Estimated by a model fitted to DFT

With surrogate HSE06, we obtain for vanadium in an interstitial position neighboring phosphorus on the gallium site in IGZO (P2/m) (ordered alloy phase) a binding energy for neutral pair from neutral constituents (isolated defects minus complex) of 1.08 eV.

Calculations on a silver atom occupying a tin site paired with a chromium interstitial in litharge-type SnO with ML-estimated HSE06 yield a binding energy (positive if they attract) (Fermi level at the valence band's top) of 1.02 eV.

With estimated HSE06, we obtain for Sc on Ge's site next to interstitial Fe in zinc-blende SiGe (F-43m) (an ordered alloy) a binding energy evaluated at the valence band's top of 0.75 eV.

With ML-estimated HSE06, we obtain for boron in place of one zirconium atom next to substitutional tungsten on the zirconium sublattice in monoclinic ZrO2 a binding energy of the neutral pair of 3.05 eV.

With estimated HSE06, we obtain for Ta on Sn's site next to interstitial Cu in rutile SnO2 a charge-neutral pair binding energy of -0.15 eV.

Calculations on an interstitial F atom and the Cu-on-Al substitution side by side in α-Al2O3 (R-3c) with ML-HSE06 yield a charge-neutral pair binding energy of 0.89 eV.

With ML-predicted HSE06 hybrid DFT, we obtain for the complex formed by lanthanum at the silicon position and vanadium at the silicon position in 4H-carborundum a complex binding energy for Fermi energy at the valence band edge (isolated defects minus complex) of 0.26 eV.

Calculations on the nearest-neighbour pair of the Ge_Mg substitutional defect and Cl occupying one O site in periclase (MgO) with estimated HSE06 yield a binding energy of the neutral pair of 1.47 eV.

Calculations on Fe on Ga's site next to Nb on Ga's site in zinc-blende GaAs (F-43m) with ML-HSE06 yield a binding energy evaluated at the valence band's top of 0.11 eV.

With ML-HSE06, we obtain for B on the Ga site paired with a Cl atom at an interstitial site in wurtzite GaN a binding energy (attraction positive) for B_Ga(0) + Cl_i(0) → B_Ga–Cl_i(0) of 1.31 eV.

With ML-estimated HSE06, we obtain for an Al atom occupying a Zn site next to O substituting for S in zinc-blende ZnS a binding energy (positive if they attract) (Al_Zn(+1) + O_S(0) → Al_Zn–O_S(+1)) of 0.2 eV.

Calculations on a complex of the Al_Si substitutional defect and substitutional Pd on the Si site at nearest-neighbour separation in silicon with ML-HSE06 yield a pair binding energy (Al_Si(-1) + Pd_Si(+1) → Al_Si–Pd_Si(0)) of 0.91 eV.

Calculations on Cd at a site normally held by W next to an extra Cl atom between lattice sites in tungstenite (WS2) (P63/mmc) with surrogate HSE06 yield a pair binding energy for a Fermi level at mid-gap of 1.56 eV.

With surrogate HSE06, we obtain for P on Si's site next to Se on O's site in α-quartz SiO2 a binding energy with pair and constituents neutral of 0.81 eV.

With ML-HSE06, we obtain for yttrium in place of one hafnium atom paired with a sodium atom at an interstitial site in HfO2 (Pca21) a binding energy of the complex formed via Y_Hf(0) + Na_i(+1) → Y_Hf–Na_i(+1) of 0.11 eV.

Calculations on an interstitial Ni atom as a nearest neighbour of the W_Ce substitutional defect in ceria (CeO2) with ML-estimated HSE06 yield a binding energy (positive if they attract) (W_Ce(+2) + Ni_i(0) → W_Ce–Ni_i(+2)) of 0.8 eV.

Calculations on Al on the In site paired with a N interstitial in bixbyite In2O3 with surrogate HSE06 yield a binding energy (positive if they attract) (Fermi level at the conduction band's bottom) of 0.4 eV.

With estimated HSE06, we obtain for a nearest-neighbor pair of the Ga vacancy and a Li_Ga substitution in beta-Ga2O3 an energy released by the reaction Li_Ga(-2) + v_Ga(+1) → Li_Ga–v_Ga(-1) of 1.05 eV.

With surrogate HSE06, we obtain for a single Sb atom replacing Ga adjacent to an empty As lattice site in CuAu-I ordered InGaAs2 (P-4m2) (an ordered alloy) an energy gain upon Sb_Ga(+2) + v_As(+1) + e⁻ → Sb_Ga–v_As(+2) of 0.28 eV.

With surrogate HSE06, we obtain for Ga on Ti's site next to Hf on Ti's site in rutile TiO2 a charge-conserving binding energy for Ga_Ti(0) + Hf_Ti(0) → Ga_Ti–Hf_Ti(0) of 0.01 eV.

With estimated HSE06, we obtain for the S_Se-Be_i complex in zinc-blende ZnSe an energy lowering upon pairing, S_Se(0) + Be_i(0) → S_Se–Be_i(0) of 0.28 eV.

Calculations on substitutional As next to substitutional vanadium in C (carbon) (Fd-3m) with estimated HSE yield a binding energy (positive if they attract) (As_C(+1) + vanadium_C(+1) → As_C–vanadium_C(+2)) of -1.7 eV.

With ML-predicted HSE06, we obtain for As occupying one In site as a nearest neighbour of the B_In substitutional defect in cubic InP (F-43m) a E_B (neutral) of 0.13 eV.

With surrogate HSE06, we obtain for the nearest-neighbour configuration of the As_N substitutional defect and the Sc-on-Al substitution in wurtzite AlN a binding energy (positive if they attract) (As_N(+3) + Sc_Al(0) → As_N–Sc_Al(+3)) of 0.58 eV.

Calculations on an extra Be atom between lattice sites directly beside substitutional I on the O site in wurtzite ZnO (P63mc) with ML-predicted HSE06 yield a binding energy (positive if they attract) (between neutral defects) of -0.48 eV.

With surrogate HSE06, we obtain for a nearest-neighbor pair of an extra, interstitial beryllium atom and a vacant tellurium site in zinc-blende ZnTe a binding energy, neutral complex from neutral partners of 0.89 eV.

Calculations on a nearest-neighbor pair of an As vacancy and Cl on the As site in zinc-blende BAs with ML-estimated HSE06 yield a binding energy (attraction positive) for Cl_As(0) + v_As(-1) → Cl_As–v_As(-1) of 0.89 eV.

With ML-HSE06, we obtain for a single O interstitial in the first coordination shell of Te substituting for O in hafnon, HfSiO4 a binding energy (Fermi level at the valence band's top) of 1.6 eV.

Calculations on a nearest-neighbor pair of Te in place of one O atom and a P_Sc substitution in bixbyite Sc2O3 with estimated HSE06 yield a binding energy (positive if they attract) (between neutral defects) of 1.72 eV.

Calculations on a manganese atom at an interstitial site paired with a manganese atom at an interstitial site in 2H-MoS2 (P63/mmc) with ML-predicted HSE06 yield a stabilization energy of the pair in Mn_i(0) + Mn_i(+1) → Mn_i–Mn_i(+1) of 0.77 eV.

With estimated HSE06, we obtain for a vacancy of Cu next to interstitial C in cuprite (Cu2O) a binding energy, neutral complex from neutral partners of 3.1 eV.

With ML-HSE06, we obtain for Mo occupying one Si site immediately neighbouring substitutional S on the O site in zircon, ZrSiO4 a binding energy for Mo_Si(+2) + S_O(0) → Mo_Si–S_O(+2) of 0.52 eV.